Estimated by a model fitted to DFT

ML-estimated r2SCAN+rVV10 predicts that a cubic TiW(111) [bcc (111)]/cubic tetrairon nitride (100) stack has an interfacial work of separation of 5.17 J/m^2.